Neural-network predictions (not calculations)

- La₂SrTe₄ [I-42d], at T = 300 K: ML-r2SCAN+rVV10 thermal-conductivity-weighted median phonon lifetime 6.9 ps
- V₂Pt₃S₈ [Pbam], at T = 300 K: ML-DFT (r2SCAN) thermal-conductivity-weighted median phonon lifetime 33.8 ps
- Rb₄Se₃S₂ [C2/m], at T = 300 K: ML-r2SCAN+rVV10 thermal-conductivity-weighted median phonon lifetime 5.7 ps
- Mg2NiO4 [Imma], at 300 K: ML-r2SCAN+U thermal-conductivity-weighted median phonon lifetime 20.3 ps
- TiBaSi₂O₇ [C2], at T = 300 K: ML-DFT (r2SCAN) thermal-conductivity-weighted median phonon lifetime 5.0 ps
- BiAg₂Cu₃Y₆O₁₂ [C2/m], at T = 300 K: ML-DFT (r2SCAN) thermal-conductivity-weighted median phonon lifetime 7.8 ps
- BaPdWO6 [P21], at 300 K: ML-DFT (r2SCAN) thermal-conductivity-weighted median phonon lifetime 9.5 ps
- RaBPO₅ [P3₂21], at T = 300 K: ML-DFT (r2SCAN) thermal-conductivity-weighted median phonon lifetime 4.3 ps